- amorphous SiO2/HfO2 with a dipole layer of S oxide (3.6×10¹⁴ cations/cm²): ML-r²SCAN (remark: a learned potential made the glass; this method failed a lab check; the HfO2 is largely crystalline) threshold shift -0.78 V
- cubic Xe(100)/hexagonal Si3N4(10-10) heterojunction: ML-r2SCAN+rVV10 with HSE06 band edges valence offset (film less substrate) -1.1 eV
- amorphous Ti63Si22Zr15 oxide: ML-r²SCAN (remark: a learned potential made the glass) static dielectric constant 19
- Bi2Ge2O7 (space group P21/c), (10-1) surface: ML-r²SCAN ionization potential 6.1 eV
- monoclinic Li4BiGaO6 (010) (space group P21/m, #11), from the bulk band edges: ML-HSE ionization potential 7.4 eV
- monoclinic Ca7ZrGa20Au4 (space group Pm, #6): ML-r²SCAN formation energy -0.5 eV/atom
- trigonal BaMg2As2(0001)/pyrochlore La2Zr2O7(110) heterojunction: ML-r2SCAN+rVV10 with HSE06 band edges valence offset (film less substrate) 3.4 eV
- tetragonal LaHo2O4Se (space group P4/mmm, #123): ML-r²SCAN plasma frequency 2.7 eV
- junction between AgNbO3 and KNb0.5Sb0.5O3 grown on AgNbO3(001): an ML model of a dielectric-dependent hybrid with spin–orbit coupling (remark: this method failed a lab check) electron barrier from the first layer into the second 1.3 eV
- Cu(111)/ML MoSe2 junction: ML-r2SCAN+rVV10 unrelaxed work of separation 0.9 J/m²
- orthorhombic K2CuSb (space group Cmcm, #63), migration of the copper vacancy, ion charge: 3, path: the easiest: ML-HSE06 on a learned potential's paths migration barrier 1.1 eV
- orthorhombic Ba3CoBi2BSe9 (space group Cmce, #64): ML-r2SCAN+rVV10 electron effective mass 4 m_e
- junction between GaAs and In0.4375Al0.1875Ga0.375P grown on GaAs(001): ML-HSE06 with spin–orbit coupling (remark: this method failed a lab check) hole barrier from the first layer into the second 0.6 eV
- junction between PbHf0.75Sn0.25O3 and BaZr0.5Sn0.5O3 grown on BiYO3(001): an ML model of a dielectric-dependent hybrid with spin–orbit coupling (remark: this method failed a lab check) electron barrier from the first layer into the second 2.0 eV
- Ba14Ca7I4Cl2F36 (space group I-4): ML-r²SCAN electron effective mass 0.7 m_e
- monoclinic CaMg4Sc7Ag4 (space group Cm, #8): ML-r²SCAN estimated band gap 0.0 eV
- SiO2(101) (α-cristobalite type)–Mg(0001) interface: ML-r2SCAN+rVV10 (remark: this method failed a lab check) work of separation 0.2 J/m²
- BaCaGe (space group Pnma), (001) surface: ML-r²SCAN adsorption energy of OH by r2SCAN -1.8 eV
- monoclinic TlSbOBr4 (space group C2, #5): ML-r2SCAN+rVV10 estimated band gap 1.7 eV
- Zr2Pd3Pt4 (space group C2/m): ML-r²SCAN estimated band gap 0.0 eV
- triclinic Cu5V2O10 (101) (space group P-1, #2): ML-r2SCAN+U+rVV10 ionization potential 6.9 eV
- junction between In0.25Ga0.75As0.5Sb0.5 and AlAsSb (87.5% Sb) grown on GaSb(001): ML-HSE06 with spin–orbit coupling (remark: this method failed a lab check) hole barrier from the first layer into the second 0.3 eV
- triclinic AgP15 (space group P-1, #2), silicon atom occupying a phosphorus lattice site: an ML model of the study of a defect (r2SCAN+rVV10, against HSE06's band edges) (remark: further charges may be stable) defect's formation energy in mid-gap, under the growth that favours it 1.0 eV
- Sc3RhPt2In3 (space group P-62m): ML-PBEsol with spin–orbit coupling resistivity at 300 K 54 μΩ cm
- orthorhombic CoPd5Tl4Se4 (space group Pnma, #62): ML-r²SCAN bulk modulus 58 GPa
- amorphous Ta2O5–Nb2O5–La2O3 (72 mol% Ta2O5, 25 mol% Nb2O5, 3 mol% La2O3): ML-r2SCAN+rVV10 (remark: a learned potential made the glass) formation energy -3.0 eV/atom
- bcc Na(111) on SiO2(100) [I-42d]: ML-r2SCAN+rVV10 (remark: this method failed a lab check) work of separation 2.2 J/m²
- CuZn(110)/ML phosphorene junction: ML-r2SCAN+rVV10 with HSE06 band edges (remark: this method failed a lab check) electron barrier 0.5 eV
- tetragonal Si6CoBi2 (space group P4mm, #99): ML-r²SCAN resistivity at 300 K 27 μΩ cm
- rhombohedral CsYTl2Br6 (space group R3, #146): ML-r2SCAN+rVV10 electron effective mass 2.1 m_e
- Co3NiSb4 (space group P63/mmc): ML-r²SCAN bulk modulus 125 GPa
- trigonal RbLiRuF6 (space group P312, #149): ML-HSE estimated band gap 2.5 eV